Estimated by a model fitted to DFT

At the estimated HSE06 level, a missing oxygen atom beside a calcium atom occupying a gallium site in beta-Ga2O3 [C2/m] shows a reaction energy gain for Ca_Ga(-1) + v_O(0) → Ca_Ga–v_O(-1) of 0.31 eV. At the estimated HSE06 level, a complex of a vacancy on the oxygen site and an extra, interstitial cobalt atom in rock-salt MgO shows a binding energy at E_F = the valence band's top of -2.14 eV. According to ML-estimated HSE06, the Cd_Ga-Si_As complex in zinc-blende GaAs [F-43m] has a defect-pair binding energy for Cd_Ga(-1) + Si_As(-1) + h⁺ → Cd_Ga–Si_As(-1) of -0.04 eV. At the surrogate HSE06 level, the nearest-neighbour pair of the Cl-on-N substitution and an extra Cl atom between lattice sites in wurtzite AlN [P63mc] shows a binding energy associated with Cl_N(+2) + Cl_i(+1) → Cl_N–Cl_i(+3) of -0.98 eV. At the ML-estimated HSE06 level, the C_Ga-K_Ga complex in wurtzite GaN [P63mc] shows a binding energy (positive if they attract) (C_Ga(+1) + K_Ga(0) → C_Ga–K_Ga(+1)) of 1.79 eV. According to ML-estimated HSE06, F on O's site next to interstitial Ni in monoclinic HfO2 has a defect-pair binding energy for F_O(+1) + Ni_i(+1) → F_O–Ni_i(+2) of -0.18 eV. At the ML-predicted HSE06 level, a C_O substitution paired with a hydrogen atom at an interstitial site in bixbyite Sc2O3 shows a charge-conserving binding energy for C_O(+4) + H_i(+1) → C_O–H_i(+5) of 0.1 eV. At the ML-predicted HSE06 level, the C_N-In_Si pair in orthorhombic Si2N2O shows a pair binding energy at total charge 0 of 0.67 eV. At the ML-estimated HSE06 level, a single In atom replacing Ca paired with Na on the Ca sublattice at nearest-neighbour distance in α-CaF2 shows a binding energy when E_F lies at mid-gap of 0.53 eV. According to surrogate HSE06, the Be_Ge-Nb_Ge complex in tetragonal GeO2 has a fixed-charge binding energy for Be_Ge(-2) + Nb_Ge(+1) → Be_Ge–Nb_Ge(-1) of 1.3 eV. According to ML-predicted HSE06, Te on Ge's site next to interstitial Be in diamond-cubic Ge [Fd-3m] has a complex binding energy with E_F at mid-gap of 0.54 eV. According to surrogate HSE06, the nearest-neighbour pair of the Al-on-Zr substitution and a single Zr vacancy in monoclinic ZrO2 has an energy gain upon Al_Zr(0) + v_Zr(0) → Al_Zr–v_Zr(0) of 1.09 eV. At the ML-estimated HSE06 level, a nearest-neighbor pair of a H_i interstitial and an Y atom occupying an Al site in α-Al2O3 shows a binding energy (attraction positive) for Y_Al(0) + H_i(-1) → Y_Al–H_i(-1) of 0.45 eV. At the estimated HSE06 level, substitutional Ca on the Cu sublattice next to substitutional Cl on the O sublattice in Cu2O [Pn-3m] shows a binding energy for all-neutral constituents of 1.69 eV. At the estimated HSE06 level, interstitial H next to interstitial Mn in 4H-SiC shows a binding energy when E_F lies at the valence band's top of -0.38 eV. At the surrogate HSE06 level, As on Si's site next to interstitial vanadium (V, which isn't a vacancy) in α-quartz SiO2 [P3221] shows a pair binding energy ((As_Si-vanadium_i)••• from As_Si• + vanadium_i••, positive = bound) of -1.8 eV. According to surrogate HSE06, Fe on In's site next to Lu on Ga's site in crystalline InGaZnO4, with Ga and Zn ordered in rows has a neutral binding energy of 0.12 eV. At the ML-HSE06 level, a complex of Fe on the Ga site and Sc in place of one Ga atom in zinc-blende GaSb [F-43m] shows a binding energy (positive if they attract) (between neutral defects) of 0.06 eV. According to ML-predicted HSE06, the Co interstitial in the first coordination shell of Ga at a site normally held by Ge in zinc-blende SiGe (an ordered alloy) has a binding energy for Ga_Ge(-1) + Co_i(+1) → Ga_Ge–Co_i(0) of 0.51 eV. At the estimated HSE06 level, N substituting for C as a nearest neighbour of an interstitial Cu atom in C [Fd-3m] shows a complex binding energy, N_C(+1) + Cu_i(+1) → N_C–Cu_i(+2) of -1.05 eV. At the surrogate HSE06 level, the As_N-Ga_B pair in bulk hexagonal BN shows a binding energy at E_F = the conduction band's bottom of 1.12 eV. According to ML-HSE06, a Cu_Ti substitution next to F substituting for O in anatase TiO2 [I41/amd] has a binding energy (positive if they attract) (Cu_Ti(+1) + F_O(+1) → Cu_Ti–F_O(+2)) of 0.25 eV. At the ML-predicted HSE06 level, the 1NN complex of interstitial Cu with the Ge-on-In substitution in bixbyite In2O3 shows a neutral binding energy of -0.02 eV. According to surrogate HSE06, a nearest-neighbor pair of substitutional Mo on the W sublattice and Ca in place of one W atom in bulk 2H-WS2 has a charge-conserving binding energy for Ca_W(-1) + Mo_W(0) → Ca_W–Mo_W(-1) of 0.03 eV. According to surrogate HSE06, barium in place of one gallium atom paired with nitrogen substituting for phosphorus in zinc-blende GaP has a binding energy (Fermi level at the conduction band's bottom) of 0.93 eV. According to ML-estimated HSE06, silicon on the beryllium site paired with substitutional silicon on the beryllium sublattice in wurtzite BeO has a binding energy in the neutral charge state of 0.89 eV. According to surrogate HSE06, one F atom in an interstitial position and Ta at a site normally held by La side by side in rhombohedral perovskite LaAlO3 has a binding energy with the Fermi level at the conduction band's bottom of 0.18 eV. According to estimated HSE06, the Mg_In-Y_Ga pair in CuAu-I ordered InGaAs2 [P-4m2] (an ordered alloy) has a binding energy of the -1 complex of 0.01 eV. According to surrogate HSE06, interstitial K next to interstitial Mn in sphalerite (ZnS) has a binding energy (attraction positive) for K_i(+1) + Mn_i(+1) → K_i–Mn_i(+2) of -0.09 eV. At the ML-predicted HSE06 level, iron at a hafnium site next to zirconium in place of one silicon atom in hafnon, HfSiO4 shows a stabilization energy of the pair in Fe_Hf(-1) + Zr_Si(0) → Fe_Hf–Zr_Si(-1) of 0.44 eV.